Machine-learning estimates, not calculations

[ML-HSE06] 4H-SiC, Mg on Si's site next to Zn on Si's site: defect-pair binding energy for Mg_Si(0) + Zn_Si(-1) → Mg_Si–Zn_Si(-1) = 0.39 eV